Estimates, from a fitted model

Columns: ML-estimated band-gap energy [eV]; ML-estimated high-frequency permittivity
AgLiCs₂F₆ = 2.09 2.65
CdYRbSe₃ = 2.53 5.2
Ag₂GeCdSe₄ = 1.42 7.5
BiMnTeS = 0.54 13.9
CoCuO₁₀Pr₅ = 1.62 5.1
Tb₀.₃Lu₀.₇PO₄ = 8.20 3.05
YCsGe₅O₁₂ = 4.89 2.96
MoNiSr₂S₆ = 0.63 8.9
MgK₂SiSe₄ = 3.28 4.34
Si₀.₉N₀.₁Te = 1.20 10.5
CsLa0.2Nd0.8S2 = 3.47 4.65
K3PrTa2Se8 = 1.73 5.9
MoNd₃K₅Cs₆Cl₂₄ = 2.55 2.64
Rb2NaLaBr6 = 5.21 2.79
GaNaS₂ [C2/c, monoclinic] = 3.57 4.28
B₀.₇Cd₀.₃ = 1.27 9.8
Cu₀.₈₀₂₈Tl₀.₀₈₉₂Ga₅.₅₀₃Se₇.₆₀₅ = 1.90 6.9
Sc0.02Cu0.98O = 1.45 7.7
Cd3AgAu0.15P0.85S6 = 2.33 5.6
CdNa₂P₂Se₅ = 2.19 5.9
Ga₄CdAs₄O [R3m, rhombohedral] = 1.12 10.3
MnSr₂Ge₂Te₆O = 1.12 7.8
GaRe₆Sr₃As₁₄P₃ = 0.47 14.9
NiRbI₃ = 1.48 4.22
FeGa₂.₅₆Al₀.₄₄ [P4₂/mnm, tetragonal] = 0.37 21.6
SnAgIn₂NaSe₅ = 1.27 9.3
KGe4Ag11O16 = 1.79 4.61
Be₃N₁.₉O₀.₁ = 4.08 4.17
S0.03O0.97 = 3.48 2.55
Rb₂HBr₀.₉I₀.₁O = 4.57 2.41
FeBi₀.₉₄Sc₀.₀₆SbS₄ = 0.75 11.0
K2HgS2 = 2.85 3.82